Machine-learning estimates, not calculations

crystal; functional; remark; work per unit area to separate the interface into two free surfaces [J/m^2]
Ir(110) on top of Ba2ZrO4(110); estimated r2SCAN+rVV10; this method failed a lab check: work of separation; 1.79
ZrPtGe(001) on top of ZrAl3(001); estimated r2SCAN+rVV10; -; 3.7
Pd3Te2(010) on top of ZrPtGe(100); estimated r2SCAN+rVV10; -; 3.45
cubic CdS(110) on top of tetragonal PbTiO3(210); estimated r2SCAN+rVV10; -; 0.71
Fd-3m TiW(100) [bcc (100)] on P-3m1 Ag2F(10-10); estimated r2SCAN+rVV10; -; 3.45
P42/mnm CrO2(100) on Cmcm BaZnOS(110); estimated r2SCAN+rVV10; this method failed a lab check: work of separation; 1.48
P42/n Zr3Ge(100) on Fm-3m ScAs(100); estimated r2SCAN+rVV10; -; 2.18
ZrRu(110) on top of cubic GaN(110); estimated r2SCAN+rVV10; this method failed a lab check: work of separation; 3.86